ML estimates for real and hypothetical materials (not simulated directly):

NbO12P3Sn [R3c] by ML-r2SCAN → largest shear thickness coupling k2 0.3 %
CdHgSe4Zn2 [I-42m] by ML-r2SCAN+rVV10 and r2SCAN → largest shear thickness coupling k2 1.4 %
B4CO4 [Cmc21] by ML-r2SCAN → largest shear thickness coupling k2 1.9 %
CaS4Sb2 [P1] by ML-r2SCAN+rVV10 and r2SCAN → largest shear thickness coupling k2 15.6 %
OPSbSr4 [I4mm] by ML-r2SCAN+rVV10 and r2SCAN → largest shear thickness coupling k2 1.9 %
AcNb3O24P6 [R3] by ML-r2SCAN → largest shear thickness coupling k2 0.3 %
Zr15RuO32 [P1] by ML-r2SCAN+U and HSE06 → largest shear thickness coupling k2 0.9 %
ZnAl2Te3Se [P1] by ML-r2SCAN+rVV10 and r2SCAN → largest shear thickness coupling k2 0.2 %
La6NiO24W3 [P1] by ML-r2SCAN+U and HSE06 → largest shear thickness coupling k2 4.6 %
Mg2NiO6Se [P1] by ML-r2SCAN and HSE06 → largest shear thickness coupling k2 6.1 %
Ca2CdSb2 [Cmc21] by ML-r2SCAN+rVV10 and r2SCAN → largest shear thickness coupling k2 21.5 %
AgBiPdS3 [P212121] by ML-r2SCAN+U and HSE06 → largest shear thickness coupling k2 1.0 %
CoNiO6Ta [P42nm] by ML-r2SCAN+U and HSE06 → largest shear thickness coupling k2 0.6 %
He3Zr4Ta2As6O14 [P3m1] by ML-r2SCAN → largest shear thickness coupling k2 1.1 %
Ba2Nb3O12Ta [Cc] by ML-PBEsol+U → largest shear thickness coupling k2 20.3 %
BeSe [F-43m] by ML-r2SCAN → largest shear thickness coupling k2 1.5 %
Zn4MnSe5 [R3m] by ML-r2SCAN → largest shear thickness coupling k2 0.0 %
Mg2ZnCdSe4 [I-42m] by ML-r2SCAN+rVV10 and r2SCAN → largest shear thickness coupling k2 2.3 %
Mn3O8Re [P1] by ML-r2SCAN+U and HSE06 → largest shear thickness coupling k2 3.8 %
Ba3SnHgAsP5 [I212121] by ML-r2SCAN → largest shear thickness coupling k2 1.2 %
Ag2CaS2Se2Sn [C2] by ML-r2SCAN+rVV10 and r2SCAN → largest shear thickness coupling k2 13.6 %
CdCu2Se2SiTe2 [Fmm2] by ML-r2SCAN → largest shear thickness coupling k2 0.4 %
BaCd3Cu2S6 [Cm] by ML-r2SCAN and HSE06 → largest shear thickness coupling k2 4.9 %
Ag2CdO2Se2Si [Fmm2] by ML-r2SCAN+rVV10 and r2SCAN → largest shear thickness coupling k2 6.6 %
C3LaNa3O9 [Pmn21] by ML-r2SCAN and HSE06 → largest shear thickness coupling k2 1.7 %
AuBaSbSr [F-43m] by ML-r2SCAN+rVV10 and r2SCAN → largest shear thickness coupling k2 0.3 %
C5H8N4O4 [Cc] by ML-r2SCAN+rVV10 and r2SCAN → largest shear thickness coupling k2 4.1 %
ZnInAlAs4 [I-4] by ML-r2SCAN+rVV10 and r2SCAN → largest shear thickness coupling k2 0.3 %
CsDySnSe4 [P212121] by ML-r2SCAN+rVV10 and r2SCAN → largest shear thickness coupling k2 0.2 %
Mn3O8Se [P1] by ML-r2SCAN+U and HSE06 → largest shear thickness coupling k2 2.8 %
Ag2CdSe2Te2Zr [C2] by ML-r2SCAN+rVV10 and r2SCAN → largest shear thickness coupling k2 2.7 %
O9Sb2Te2 [P41212] by ML-r2SCAN → largest shear thickness coupling k2 0.5 %